# ML estimates for known or invented materials

compound, space group, case, method, remark, result
"GaAs/AlGaN (Al content 93.75%), strained to GaN (0001)", -, -, ML-HSE06 + SOC, this method failed a lab check, CBM of Al0.9375Ga0.0625N relative to GaAs 1.04 eV
In0.875Ga0.125As/Al0.5Ga0.5As0.375Sb0.625 on InP(001), -, -, ML-HSE06 + SOC, this method failed a lab check, CBM of Al0.5Ga0.5As0.375Sb0.625 relative to In0.875Ga0.125As 1.18 eV
Cu2WO4, P-1, N on O's site, ML-HSE06, further charges may be stable, (0/−) defect level above the top of the valence band 0.62 eV
Ga2TlI3, P21/m, -, ML-r2SCAN+rVV10, -, estimated E_gap 1.89 eV
W7CuZr24N48, Cm, "point defect V_N⁰, N-rich", ML-r2SCAN, -, formation energy E_f -0.57 eV
RbAsSeS3, P-3m1, -, ML-r2SCAN+rVV10, -, m_h 1.56 m_e
AlLiC, P63mc, -, ML-r2SCAN, -, static dielectric constant κ 13.7
NbCr2 on an AlGaN2(10-10) substrate, -, -, ML-r2SCAN with HSE06 band edges, this method failed a lab check, electron barrier height 1.57 eV
calcia, Fm-3m, "interstitial Ca diffusion, ion charge: 2, path: the easiest", ML-HSE06 on a learned potential's paths, -, diffusion energy barrier 0.76 eV
amorphous SiO2/HfO2 with an oxide layer of 75% Al and 25% In, -, -, ML-r2SCAN, a learned potential made the glass; this method failed a lab check; the HfO2 is largely crystalline, threshold voltage shift 0.093 V
a-Ge11Sb53Te26Se10 (at.%), -, -, ML-r2SCAN with HSE06's shift, a learned potential made the glass; this method failed a lab check, estimated Tauc optical gap 0.34 eV
film of monoclinic Pd5B2(201) on tetragonal Cu2ZnSiTe4(001), -, -, ML-r2SCAN+rVV10, this method failed a lab check, interface separation energy 1.49 J m-2